Compound	Space group	Case	Functional	Remark	Result
Sr<sub>5</sub>Mo<sub>2</sub>As<sub>7</sub>	P-1	H<sub>i</sub>, in the growth that favours it most	ML-r2SCAN with HSE06 band edges	further charges may be stable	formation energy with Fermi level in mid gap 0.85 eV
Fr<sub>12</sub>Cr<sub>3</sub>H<sub>24</sub>Rh	C2	-	ML-r2SCAN	-	estimated band gap 2.33 eV